# A fitted model's guesses for possibly hypothetical materials (not simulated directly)

ML-r2SCAN predicts that NaKO (Cmce) has an absolute infrared intensity of the most intense band of 227 km/mol.

ML-r2SCAN predicts that Co2V6Al15Ti2Zr11 (I4/mmm) has a R at λ = 550 nm of 53.4 %.

ML-r2SCAN predicts that Ru3NiMg2Ca2 (Pmmm) has an elastic tensor component C11 of 139 GPa.

ML-r²SCAN+rVV10 predicts that CuZn3H6BrCl6 (P4_2/mmc) has an E of 20.2 GPa.

ML-r2SCAN predicts that Hg2Mg3Se5 (C2) has an effective longitudinal optical phonon frequency of 20.5 meV.

ML-r2SCAN predicts that Si11Ga20TcO48 (F222) has an E of 192 GPa.

ML-r2SCAN gives idealized high-cristobalite gallium orthophosphate a net magnetization of 0.000 μB/atom.

ML-r²SCAN+rVV10 shifted to the HSE06 gap gives Hg2KRbP2 (P-1) a refractive index n in the crystallographic c direction at λ = 589 nm of 2.73.

ML-r²SCAN with HSE06 band edges gives substitutional Cl on the O site (ClO) in dysprosium pyrosilicate (C2/m) (in the growth that favours it most) (remark: further charges may be stable) a charge-state 0 formation energy (EF at the VB maximum) of 3.61 eV.

ML-r2SCAN gives Ca5Mg4Sn (P4/mmm) an imaginary part of the interband dielectric function at 1.25 eV of 11.2.

ML-r2SCAN gives YK4MgAl2 (R-3m) an imaginary part of the interband dielectric function at 5 eV of 2.03.

ML-r²SCAN+rVV10 with HSE06 band edges predicts that cubic ZnTe(110) on an orthorhombic BeSiN2(010) substrate has an electron barrier from the substrate into the film of -2.35 eV.

ML-r²SCAN+rVV10 gives MnBeSe2 (Cm) an average phonon frequency ⟨ω⟩ of 230 cm-1.

ML-r²SCAN+rVV10 shifted to the HSE06 gap gives ZrAg2Rb2S4 (C222) a refractive index n in the crystallographic c direction at λ = 589 nm of 2.28.

ML-r2SCAN gives Hf8IrYb2 (P4/mmm) a −ε′/ε″ (633 nm) of 0.09.

ML-r2SCAN gives Mn3EuN3 (P2_1/m) a slope of ln(magnetic moment) vs. ln(volume) of 0.37.

ML-r2SCAN gives Zn2Cu9Ca (I4_1/amd) a lowest Drude plasma frequency of 4.78 eV.

ML-r2SCAN predicts that Au4LaSr (Cmmm) has an E of 48.3 GPa.

ML-r2SCAN gives VSmAsO (P4/nmm) an upper limit of the phonon spectrum of 541 cm-1.

ML-r²SCAN+U predicts that La2Mg3Fe4Mo8O31 (C2) has a predicted smallest direct gap of 1.24 eV.

ML-r²SCAN+U+rVV10 shifted to the HSE06 gap gives InCrFr2H4F12 (C2/c) an energy at which direct absorption first reaches 1 per micrometre of 7.23 eV.

ML-r2SCAN predicts that Pt2Ni12Si7 (P-6) has an imaginary part of the interband dielectric function at 1.25 eV of 22.4.

ML-r2SCAN gives CoSi3W32 (P-6) an elastic tensor component C11 of 533 GPa.

ML-r²SCAN shifted to the HSE06 gap gives CsTlCr10O16 (Pnma) a birefringence (λ = 589 nm) of 0.128.